compound & space group & case & theory & remark & charge-state transition level (−1/0) referenced to the VBM [eV] \\
\hline
calcium ferrite-type SrSc2O4 & - & Pd_Sc & ML-r2SCAN with HSE06 band edges & further charges may be stable & 2.61 \\
Ta3Ga4HgO14 & P212121 & Ga_Ta & ML-DFT-HSE06 & further charges may be stable & 0.70 \\
YN & Fm-3m & Zn_N & ML-r2SCAN with HSE06 band edges & further charges may be stable & 1.20 \\
ZnGa4P4S & R3m & P_Ga & ML-r2SCAN with HSE06 band edges & further charges may be stable & 2.00 \\
LiBaAgSiS4 & I-4 & V on Li's site & ML-DD-RSH-CAM & further charges may be stable & 3.46 \\
YV3O9 & C2/c & Y_V & ML-DFT-HSE06 & further charges may be stable & 2.08 \\
CaCO3 & Pnma & Vac_O & ML-r2SCAN with HSE06 band edges & further charges may be stable & 6.00 \\
ordered Ga0.5Al1.5O3 & P-1 & Mg_Ga & ML-DFT-HSE06 & further charges may be stable & 0.96 \\
Ga4TiO8 & C2/m & Al on Ti's site & ML-DD-RSH-CAM & further charges may be stable & 2.23 \\
ordered In1.75Ga0.25O3 & C2/c & Mg_Ga & ML-r2SCAN with HSE06 band edges & further charges may be stable & 0.82 \\
LaAs2 & P21/c & C_As & ML-r2SCAN+rVV10 with HSE06 band edges & further charges may be stable & 0.16 \\
PtSi3P2 & P1 & Vac_Si & ML-DFT-HSE06 & further charges may be stable & 0.50 \\